Predictions of a model fitted to DFT for possibly hypothetical materials

When InMgCu2S4 [I-42m, No. 121] is calculated with ML-r²SCAN, the energy of formation is -0.8 eV per atom.

When NiAl(110) (Pm-3m) on Cu3VSe4(110) (P-43m) is calculated with ML-r2SCAN+rVV10 with HSE06 band edges (remark: this method failed a lab check), the electron barrier is 0.7 eV.

When the (001) surface of Ta11WSi24 [C2] is calculated with an ML model of the study of adsorption in HSE06+D4 (starting from r2SCAN's structures), the adsorption energy of H by HSE06+D4 is -0.6 eV.

We ran ML-r2SCAN+rVV10 with HSE06 band edges on O at the Se position in TeSe5 [C2, No. 5] (at the defect's most favorable μ limit) (remark: further charges may be stable) and found that its formation energy with Fermi level in mid gap is 1.2 eV.

We ran ML-r2SCAN+rVV10 with HSE06 band edges on N at the As position in Al7Si4As7 [Pmm2, No. 25] (at the defect's most favorable μ limit) (remark: further charges may be stable) and found that its formation energy with Fermi level in mid gap is 2.1 eV.

When Ru(0001)/ThO2(111) (fluorite structure) is calculated with ML-r2SCAN+rVV10 with HSE06 band edges, the electron barrier is 2.5 eV.

When MnLi31O8SeCl15 [Pm, No. 6] is calculated with ML-r²SCAN (remark: without LO-TO splitting), the top optical phonon is 678 cm⁻¹.

When an AuV electrode on amorphous SiO2 is calculated with ML-r²SCAN (remark: a learned potential made the glass; this method failed a lab check), the effective work function is 4.4 eV.